# Properties predicted by machine learning for materials that may not exist

When glassy Ta19.5Te7Si2.7Pb1.2O69.5 is calculated with ML-r2SCAN+rVV10 (remark: a learned potential made the glass), the Young modulus is 73 GPa.

We ran an ML model of the study of adsorption in HSE06 (starting from r2SCAN's structures) on cubic CaNi2 (100) in Fd-3m, no. 227 and found that its CO adsorption energy (HSE06) is -2.7 eV.

We ran ML-DFT (PBEsol) on tetragonal TiNi5Pb2 (101) in I4/mmm, no. 139 and found that its WF is 4.2 eV.

We ran ML-r2SCAN meta-GGA on the amorphous SiO2/HfO2 interface modified by an oxide layer of 75 at.% Y and 25 at.% Be on a cation basis (remark: a learned potential made the glass; this method failed a lab check; the HfO2 is largely crystalline) and found that its change in threshold voltage is -0.30 V.

When tetragonal MgZr2TiC in P4/mmm, no. 123 is calculated with ML-r2SCAN meta-GGA, the formation enthalpy is -0.4 eV per atom.

When triclinic ordered K0.75Rb0.25InSiO4 in P-1, no. 2 is calculated with ML-r2SCAN meta-GGA, the conduction-band effective mass is 0.5 m₀.

We ran ML-HSE06 hybrid DFT on monoclinic Hg3MnO5 in C2/m, no. 12 and found that its predicted bandgap is 2.1 eV.

We ran ML-r2SCAN with HSE06 band edges on a magnesium-for-gallium substitution in triclinic Ba8Ga10O5(BO3)12 in P-1, no. 2 (in the growth that favours it most) (remark: further charges may be stable) and found that its defect formation enthalpy with the Fermi energy at midgap is 0.3 eV.

When glassy Si13.2Y9.4Ta9.1Al2O66.3 is calculated with ML-HSE06 hybrid DFT (remark: a learned potential made the glass), the predicted gap with tail states is 5.2 eV.

When amorphous Fe81B8Ti4Hf7 is calculated with ML-r2SCAN meta-GGA (remark: a learned potential made the glass), the gravimetric density is 8.2 g/cm3.

We ran an ML model of the bands' velocities (r2SCAN, with PBEsol's spin-orbit correction) on orthorhombic Y2SnS in Cmcm, no. 63 and found that its plasma energy ħω_p (r2SCAN) is 3.0 eV.

We ran ML-r2SCAN+rVV10 with HSE06 band edges on ML ZrS2 supported on 1T-TaS2 (remark: this method failed a lab check) and found that its electron barrier height is 0.4 eV.